Machine-learning estimates, not calculations

Task: estimate the surrogate r2SCAN result for vacancy-mediated P_Ti (V_Ti partner) [-3] in TiO2 (anatase).
Answer: migration barrier 2.6 eV

Task: estimate the ML-HSE06 result for interstitially diffusing In with charge +1 in GeO2 (rutile).
Answer: migration energy 0.7 eV

Task: estimate the ML-estimated HSE06 result for the 0 state of mobile interstitial Sn in bixbyite Sc2O3.
Answer: migration enthalpy 1.09 eV

Task: estimate the ML-estimated r2SCAN result for Nb migration by the interstitial mechanism in GaN (P63mc) (wurtzite, charge +5).
Answer: kinetic barrier to long-range diffusion 1.89 eV